Properties predicted by machine learning for known or invented materials (not calculations)

Q: What does ML-HSE06 + spin-orbit coupling give for a GaAs1−xSbx (x = 0.6875)/InxAl1−xAs (x = 0.0625) heterostructure, strained to GaAs (110) (remark: this method failed a lab check)?
A: The VBO (GaAs0.3125Sb0.6875 − In0.0625Al0.9375As) is 1.40 eV.

Q: What does ML-HSE06 + spin-orbit coupling give for a CdS1−xSex (x = 0.875)/InxAl1−xAs (x = 0.4375) heterostructure, strained to GaSb (001) (remark: this method failed a lab check)?
A: The VBO (CdS0.125Se0.875 − In0.4375Al0.5625As) is -0.74 eV.

Q: What does ML-HSE06 + spin-orbit coupling give for an In0.5Al0.5As0.5P0.5/In0.25Al0.75As0.5625Sb0.4375 heterostructure, strained to InAs (001) (remark: this method failed a lab check)?
A: The VBO (In0.5Al0.5As0.5P0.5 − In0.25Al0.75As0.5625Sb0.4375) is -0.26 eV.

Q: What does ML-HSE06 + spin-orbit coupling give for an InxAl1−xAs (x = 0.0625)/In0.3125Al0.6875As0.8125P0.1875 heterostructure, strained to GaAs (001) (remark: this method failed a lab check)?
A: The VBO (In0.0625Al0.9375As − In0.3125Al0.6875As0.8125P0.1875) is -0.14 eV.

Task: estimate the ML-HSE06 + spin-orbit coupling result for an InAs1−xPx (x = 0.0625)/In0.375Al0.625As0.25Sb0.75 heterostructure, strained to GaSb (001) (remark: this method failed a lab check).
Answer: VBO (InAs0.9375P0.0625 − In0.375Al0.625As0.25Sb0.75) -0.30 eV

Q: What does ML-HSE06 + spin-orbit coupling give for an In0.375Ga0.625As0.9375Sb0.0625/In0.375Al0.25Ga0.375Sb heterostructure, strained to AlAs0.25Sb0.75 (001) (remark: this method failed a lab check)?
A: The VBO (In0.375Ga0.625As0.9375Sb0.0625 − In0.375Al0.25Ga0.375Sb) is -0.47 eV.

Q: What does ML-HSE06 + spin-orbit coupling give for Al0.5Ga0.5As/InP on GaAs(001) (remark: this method failed a lab check)?
A: The VBO (Al0.5Ga0.5As − InP) is 0.02 eV.

Q: What does ML-HSE06 + spin-orbit coupling give for an In0.5Ga0.5P0.4375Sb0.5625/InxAl1−xSb (x = 0.0625) heterostructure, strained to InP (001) (remark: this method failed a lab check)?
A: The VBO (In0.5Ga0.5P0.4375Sb0.5625 − In0.0625Al0.9375Sb) is -0.03 eV.

Q: What does ML-HSE06 + spin-orbit coupling give for a ZnxCd1−xS (x = 0.125)/AlxGa1−xSb (x = 0.8125) heterostructure, strained to InAs (001) (remark: this method failed a lab check)?
A: The VBO (Zn0.125Cd0.875S − Al0.8125Ga0.1875Sb) is -1.57 eV.

Q: What does ML-HSE06 + spin-orbit coupling give for an In0.1875Al0.125Ga0.6875As/GaAs heterostructure, strained to GaAs (110) (remark: this method failed a lab check)?
A: The VBO (In0.1875Al0.125Ga0.6875As − GaAs) is 0.03 eV.

Task: estimate the ML-HSE06 + spin-orbit coupling result for an AlAs1−xSbx (x = 0.875)/AlSb heterostructure, strained to GaAs0.625Sb0.375 (110) (remark: this method failed a lab check).
Answer: VBO (AlAs0.125Sb0.875 − AlSb) -0.11 eV

Task: estimate the ML-HSE06 + spin-orbit coupling result for GaAs0.9375P0.0625/Al0.375Ga0.625As on GaAs(110) (remark: this method failed a lab check).
Answer: VBO (GaAs0.9375P0.0625 − Al0.375Ga0.625As) 0.19 eV

Q: What does ML-HSE06 + spin-orbit coupling give for a ZnxCd1−xSe (x = 0.5625)/CdxMg1−xS (x = 0.3125) heterostructure, strained to Cd0.3125Mg0.6875S (001) (remark: this method failed a lab check)?
A: The VBO (Zn0.5625Cd0.4375Se − Cd0.3125Mg0.6875S) is 1.25 eV.

Q: What does ML-HSE06 + spin-orbit coupling give for In0.5Al0.5As/In0.3125Al0.5625Ga0.125P on GaSb(001) (remark: this method failed a lab check)?
A: The VBO (In0.5Al0.5As − In0.3125Al0.5625Ga0.125P) is 0.12 eV.

Q: What does ML-HSE06 + spin-orbit coupling give for a GaSb/InxAl1−xP (x = 0.75) heterostructure, strained to InP (001) (remark: this method failed a lab check)?
A: The VBO (GaSb − In0.75Al0.25P) is 1.32 eV.

Q: What does ML-HSE06 + spin-orbit coupling give for an InxGa1−xAs (x = 0.6875)/Al0.125Ga0.875As0.4375Sb0.5625 heterostructure, strained to AlAs (001) (remark: this method failed a lab check)?
A: The VBO (In0.6875Ga0.3125As − Al0.125Ga0.875As0.4375Sb0.5625) is -0.40 eV.

Task: estimate the ML-HSE06 + spin-orbit coupling result for an AlxGa1−xAs (x = 0.4375)/Al0.3125Ga0.6875P0.625Sb0.375 heterostructure, strained to Si (001) (remark: this method failed a lab check).
Answer: VBO (Al0.4375Ga0.5625As − Al0.3125Ga0.6875P0.625Sb0.375) -0.44 eV

Task: estimate the ML-HSE06 + spin-orbit coupling result for a Zn0.9375Mg0.0625S0.5625Se0.4375/InxGa1−xAs (x = 0.5) heterostructure, strained to GaSb (001) (remark: this method failed a lab check).
Answer: VBO (Zn0.9375Mg0.0625S0.5625Se0.4375 − In0.5Ga0.5As) -0.86 eV

Q: What does ML-HSE06 + spin-orbit coupling give for a ZnxCd1−xSe (x = 0.25)/ZnTe heterostructure, strained to In0.75Al0.25As (110) (remark: this method failed a lab check)?
A: The VBO (Zn0.25Cd0.75Se − ZnTe) is -0.89 eV.

Q: What does ML-HSE06 + spin-orbit coupling give for an InxAl1−xAs (x = 0.5)/Si heterostructure, strained to GaAs (001) (remark: this method failed a lab check)?
A: The VBO (In0.5Al0.5As − Si) is 0.01 eV.

Task: estimate the ML-HSE06 + spin-orbit coupling result for In0.1875Ga0.8125N/In0.25Al0.3125Ga0.4375N on GaN(0001) (remark: this method failed a lab check).
Answer: VBO (In0.1875Ga0.8125N − In0.25Al0.3125Ga0.4375N) 0.17 eV

Task: estimate the ML-HSE06 + spin-orbit coupling result for an InAs1−xPx (x = 0.5)/In0.1875Al0.75Ga0.0625As heterostructure, strained to InP (001) (remark: this method failed a lab check).
Answer: VBO (InAs0.5P0.5 − In0.1875Al0.75Ga0.0625As) 0.17 eV

Q: What does ML-HSE06 + spin-orbit coupling give for AlAs0.875P0.125/InP on InP(001) (remark: this method failed a lab check)?
A: The VBO (AlAs0.875P0.125 − InP) is 0.06 eV.

Q: What does ML-HSE06 + spin-orbit coupling give for a MgTe/Hg0.3125Cd0.6875S0.0625Te0.9375 heterostructure, strained to CdTe (110) (remark: this method failed a lab check)?
A: The VBO (MgTe − Hg0.3125Cd0.6875S0.0625Te0.9375) is -0.81 eV.